Surrogate-model predictions

surrogate r2SCAN+rVV10 run on YCu₅(101̄0)/niobium monoboride (001) interface finished: work of separation = 3.51 J/m²
surrogate r2SCAN+rVV10 run on silicon(110)/antimony trisulfide (100) interface finished: work of separation = 1.44 J/m²
surrogate r2SCAN+rVV10 run on Ba₂Nb₅O₉(001)/ytterbium disilicide (112̄0) interface finished: work of separation = 1.37 J/m²
surrogate r2SCAN+rVV10 run on yttrium borate (100)/InGaSb₂(100) [zincblende (110)] interface finished: work of separation = 0.91 J/m²
surrogate r2SCAN+rVV10 run on calcium chromate (100)/KHoS₂(101̄4) interface finished: work of separation = 0.53 J/m²
surrogate r2SCAN+rVV10 run on silicon ditelluride (011̄1)/barium hexafluorogermanate (011̄2) interface (remark: this method failed a lab check: work of separation) finished: work of separation = 0.18 J/m²
surrogate r2SCAN+rVV10 run on NdCd(100)/strontium hydride chloride (001) interface (remark: this method failed a lab check: work of separation) finished: work of separation = 0.44 J/m²
surrogate r2SCAN+rVV10 run on LaPb₃(100)/dimolybdenum boride (001) interface finished: work of separation = 2.48 J/m²
surrogate r2SCAN+rVV10 run on molybdenum diboride (101̄1)/aluminum antimonide (110) interface (remark: this method failed a lab check: work of separation) finished: work of separation = 2.12 J/m²
surrogate r2SCAN+rVV10 run on cobalt monoboride (210)/BaCu₂O₂(001) interface (remark: this method failed a lab check: work of separation) finished: work of separation = 1.45 J/m²
surrogate r2SCAN+rVV10 run on yttrium fluoride (010)/calcium fluoride (110) interface finished: work of separation = 0.54 J/m²
surrogate r2SCAN+rVV10 run on SrSn(010)/YCu₅(0001) interface finished: work of separation = 1.55 J/m²